Learned estimates of DFT results for real and hypothetical materials (not calculations):

orthorhombic Ba3YP3 (Pnma) by ML-r2SCAN+rVV10 shifted to the HSE06 gap -> refractive index in the long-wavelength limit 2.76
trigonal KIrBrO6 (P312) by ML-r2SCAN shifted to the HSE06 gap -> refractive index in the long-wavelength limit 2.37
Rb3Tl2Cl9 (P-3m1) by ML-r2SCAN+rVV10 shifted to the HSE06 gap -> refractive index in the long-wavelength limit 1.85
BaHfH6 (P2/c) by ML-r2SCAN shifted to the HSE06 gap -> refractive index in the long-wavelength limit 2.18
triclinic C24Na46Cl2P2Pd (P-1) by ML-r2SCAN+rVV10 shifted to the HSE06 gap -> refractive index in the long-wavelength limit 2.28
triclinic SnC5OAgH4SeCl (P-1) by ML-r2SCAN+rVV10 shifted to the HSE06 gap -> refractive index in the long-wavelength limit 2.07
hexagonal Cs3NbF8 (P63mc) by ML-r2SCAN shifted to the HSE06 gap -> refractive index in the long-wavelength limit 1.533
orthorhombic fluorosulfonyl azide (N3SO2F) (P212121) by ML-r2SCAN shifted to the HSE06 gap -> refractive index in the long-wavelength limit 1.64
monoclinic Li4NpBiO6 (C2) by ML-r2SCAN shifted to the HSE06 gap -> refractive index in the long-wavelength limit 2.08
rhombohedral Bi2FeTiO6 (R3) by ML-r2SCAN+U shifted to the HSE06 gap -> refractive index in the long-wavelength limit 2.45
Ni3TiSb2(GeO4)6 (R3) by ML-r2SCAN+U shifted to the HSE06 gap -> refractive index in the long-wavelength limit 2.20
orthorhombic CaAlO(LaO3) (Pnma) by ML-r2SCAN shifted to the HSE06 gap -> refractive index in the long-wavelength limit 1.83
YNb2O5N (Pnma) by ML-r2SCAN shifted to the HSE06 gap -> refractive index in the long-wavelength limit 2.36
orthorhombic Cs8K3Tl4I15 (Immm) by ML-r2SCAN shifted to the HSE06 gap+SOC -> refractive index in the long-wavelength limit 1.87
triclinic TlCaAsF6 (P-1) by ML-r2SCAN+rVV10 shifted to the HSE06 gap -> refractive index in the long-wavelength limit 1.63
SrInGaF6 (P3m1) by ML-r2SCAN shifted to the HSE06 gap -> refractive index in the long-wavelength limit 1.65
orthorhombic AgPrO2 (Pcca) by ML-r2SCAN shifted to the HSE06 gap -> refractive index in the long-wavelength limit 2.14
BaW2O4(PO4)2 (P21/c) by ML-r2SCAN shifted to the HSE06 gap -> refractive index in the long-wavelength limit 1.86
monoclinic Ba4Sr2La2Co4O15 (Cc) by ML-r2SCAN+U shifted to the HSE06 gap -> refractive index in the long-wavelength limit 2.03
BiAg2TlS4 (P21) by ML-r2SCAN shifted to the HSE06 gap -> refractive index in the long-wavelength limit 3.01
trigonal Tl2NpF6 (P-3m1) by ML-r2SCAN+rVV10 shifted to the HSE06 gap -> refractive index in the long-wavelength limit 1.70
orthorhombic CrBi2NbO7 (Imma) by ML-r2SCAN shifted to the HSE06 gap -> refractive index in the long-wavelength limit 2.46
K8HI4Br3 (R-3m) by ML-r2SCAN+rVV10 shifted to the HSE06 gap -> refractive index in the long-wavelength limit 1.67
monoclinic Ag2B2SeS3 (C2) by ML-r2SCAN shifted to the HSE06 gap -> refractive index in the long-wavelength limit 2.67
monoclinic P12H18IN (P21) by ML-r2SCAN+rVV10 shifted to the HSE06 gap -> refractive index in the long-wavelength limit 2.04
Ba4Ra2Ca3O12 (P21) by ML-r2SCAN+U shifted to the HSE06 gap -> refractive index in the long-wavelength limit 1.88
monoclinic NaLa(SO3)2 (C2/c) by ML-r2SCAN shifted to the HSE06 gap -> refractive index in the long-wavelength limit 1.72
C5H5GaN7O2 (P21/c) by ML-r2SCAN+rVV10 shifted to the HSE06 gap -> refractive index in the long-wavelength limit 1.73
monoclinic RbKAgBr3 (P21/m) by ML-r2SCAN+rVV10 shifted to the HSE06 gap -> refractive index in the long-wavelength limit 1.72
monoclinic Se3H5GdO2 (P21/c) by ML-r2SCAN+rVV10 shifted to the HSE06 gap -> refractive index in the long-wavelength limit 2.07
C15H15N3OS (P-1) by ML-r2SCAN+rVV10 shifted to the HSE06 gap -> refractive index in the long-wavelength limit 1.84
monoclinic Li3NaTi2O6 (C2/m) by ML-r2SCAN shifted to the HSE06 gap -> refractive index in the long-wavelength limit 2.01